1. NiMnSb2F10 (C2/m): ML-r2SCAN+U valence-band hole effective mass 6.8 m_e
2. In6CdBr8 (R-3): ML-r2SCAN+rVV10 valence-band hole effective mass 2.12 m_e
3. InCrMnScF8 (P-1): ML-r2SCAN+U valence-band hole effective mass 10.6 m_e
4. PdSiS3 (Cmmm): ML-r2SCAN valence-band hole effective mass 1.47 m_e
5. NiMg15O16 (P4/mmm): ML-r2SCAN+U valence-band hole effective mass 5.5 m_e
6. Zn3Y4V6O24 (P-1): ML-r2SCAN+U valence-band hole effective mass 9.3 m_e
7. Mn3VO8 (R-3m): ML-r2SCAN+U+rVV10 valence-band hole effective mass 4.0 m_e
8. K3NbSe4 (Pnma): ML-r2SCAN+rVV10 valence-band hole effective mass 2.08 m_e
9. BiH8Rh7S16 (R3m): ML-r2SCAN+rVV10 valence-band hole effective mass 2.20 m_e
10. C11H11N3O (Pmc21): ML-r2SCAN+rVV10 valence-band hole effective mass 6.4 m_e
11. Bi4Ti3O12 (BIT) (Pc): ML-r2SCAN+U valence-band hole effective mass 4.3 m_e
12. CeCu2GePdO8 (Fm-3m): ML-r2SCAN valence-band hole effective mass 3.4 m_e
13. Ba3P2O6 (R-3m): ML-r2SCAN valence-band hole effective mass 1.57 m_e
14. Rh2Hg3Ag3FeF18 (P1): ML-r2SCAN valence-band hole effective mass 12.0 m_e
15. Mg30ZnTiO32 (P4/mmm): ML-r2SCAN+U valence-band hole effective mass 29.0 m_e
16. Th4MgCd3O12 (P-1): ML-r2SCAN valence-band hole effective mass 2.04 m_e